Estimated by a model fitted to DFT

crystal	space group	case	theory	result
alpha-quartz SiO2	P3221	interstitial Cu next to interstitial H	estimated HSE06	binding energy Eb (isolated defects minus complex) for Fermi level at the valence band maximum -1.79 eV
beta-SiC	-	pair made of B incorporated on the C sublattice and P incorporated on the C sublattice	estimated HSE06	binding energy Eb (isolated defects minus complex) for (B_C-P_C)[0] formed from B_C[−1] + P_C[+1] 0.52 eV
zinc blende AlAs	F-43m, #216	pair made of Ga incorporated on the Al sublattice and N incorporated on the As sublattice	ML-estimated HSE06	binding energy Eb (isolated defects minus complex) for Fermi level at the conduction band minimum 0.06 eV
rutile GeO2	P42/mnm, #136	pair made of C incorporated on the O sublattice and Ga incorporated on the Ge sublattice	estimated HSE06	binding energy Eb (isolated defects minus complex) for (C_O-Ga_Ge)[−2] formed from C_O[−1] + Ga_Ge[−1] -0.7 eV
sapphire (Al2O3)	-	pair made of Hf incorporated on the Al sublattice and a vanadium interstitial	ML-HSE06	binding energy Eb (isolated defects minus complex) for (Hf_Al-vanadium_i)[+3] formed from Hf_Al[+1] + vanadium_i[+2] -0.7 eV
wurtzite AlN	P63mc, #186	pair made of B incorporated on the Al sublattice and Te incorporated on the N sublattice	ML-HSE06	binding energy Eb (isolated defects minus complex) for (B_Al-Te_N)[+2] formed from B_Al[0] + Te_N[+2] 1.68 eV
cubic Y2O3	-	pair made of C incorporated on the O sublattice and Fe incorporated on the Y sublattice	ML-predicted HSE06	binding energy Eb (isolated defects minus complex) for neutral defects 2.42 eV
zinc blende GaSb	F-43m, #216	pair made of Mn incorporated on the Ga sublattice and the Sb vacancy	ML-predicted HSE06	binding energy Eb (isolated defects minus complex) for (Mn_Ga-V_Sb)[0] formed from Mn_Ga[−1] + V_Sb[+1] 0.75 eV
zinc blende GaAs	F-43m, #216	pair made of Se incorporated on the As sublattice and a N interstitial	surrogate HSE06	binding energy Eb (isolated defects minus complex) for (Se_As-N_i)[+1] formed from Se_As[+1] + N_i[0] 0.13 eV
zinc blende ZnTe	-	pair made of Be incorporated on the Zn sublattice and N incorporated on the Te sublattice	ML-predicted HSE06	binding energy Eb (isolated defects minus complex) for (Be_Zn-N_Te)[−1] formed from Be_Zn[0] + N_Te[−1] -0.06 eV
ZnGaInO4	P2/m, #10	pair made of Re incorporated on the In sublattice and interstitial O, ordered alloy	surrogate HSE06	binding energy Eb (isolated defects minus complex) for (Re_In-O_i)[+2] formed from Re_In[+2] + O_i[0] 1.06 eV
Si2N2O	Cmc21	As on N's site next to interstitial Cr	ML-HSE06	binding energy Eb (isolated defects minus complex) for neutral defects 0.76 eV
o-HfO2	Pca21, #29	pair made of B incorporated on the Hf sublattice and Lu incorporated on the Hf sublattice	ML-predicted HSE06	binding energy Eb (isolated defects minus complex) for Fermi level in the middle of the gap 0.14 eV
m-ZrO2	-	pair made of Ni incorporated on the Zr sublattice and a Cl interstitial	ML-HSE06	binding energy Eb (isolated defects minus complex) for neutral defects 2.16 eV
cubic BN	-	pair made of Hf incorporated on the B sublattice and O incorporated on the N sublattice	surrogate HSE06	binding energy Eb (isolated defects minus complex) for (Hf_B-O_N)[+2] formed from Hf_B[+1] + O_N[+1] -0.24 eV
monoclinic Ga2O3	-	pair made of I incorporated on the O sublattice and S incorporated on the O sublattice	ML-predicted HSE06	binding energy Eb (isolated defects minus complex) for (I_O-S_O)[+5] formed from I_O[+1] + S_O[+4] -0.73 eV
wurtzite GaN	P63mc	interstitial Cu next to interstitial Na	ML-predicted HSE06	binding energy Eb (isolated defects minus complex) for Fermi level at the conduction band minimum 0.92 eV
bixbyite In2O3	Ia-3	Zr on In's site next to interstitial C	ML-predicted HSE06	binding energy Eb (isolated defects minus complex) for (Zr_In-C_i)[+1] formed from Zr_In[+1] + C_i[0] 0.33 eV
C	Fd-3m	Be on C's site next to interstitial N	estimated HSE06	binding energy Eb (isolated defects minus complex) for (Be_C-N_i)[−1] formed from Be_C[−1] + N_i[0] 3.62 eV
rutile TiO2	P42/mnm, #136	pair made of Hf incorporated on the Ti sublattice and P incorporated on the O sublattice	ML-predicted HSE06	binding energy Eb (isolated defects minus complex) for neutral defects -0.14 eV
ZrHfO4	Pc, #7	pair made of In incorporated on the Hf sublattice and Li incorporated on the Hf sublattice, ordered alloy	ML-estimated HSE06	binding energy Eb (isolated defects minus complex) for (In_Hf-Li_Hf)[0] formed from In_Hf[0] + Li_Hf[0] 1.06 eV
zinc blende SiGe	-	pair made of a Be interstitial and a H interstitial, ordered alloy	ML-estimated HSE06	binding energy Eb (isolated defects minus complex) for (Be_i-H_i)[−1] formed from Be_i[0] + H_i[−1] 0.62 eV
wurtzite ZnO	-	pair made of Ca incorporated on the Zn sublattice and Na incorporated on the Zn sublattice	ML-predicted HSE06	binding energy Eb (isolated defects minus complex) for Fermi level at the conduction band minimum -0.07 eV
HfSiO4	I41/amd, #141	pair made of Sn incorporated on the Hf sublattice and a vanadium interstitial	surrogate HSE06	binding energy Eb (isolated defects minus complex) for Fermi level at the conduction band minimum -0.11 eV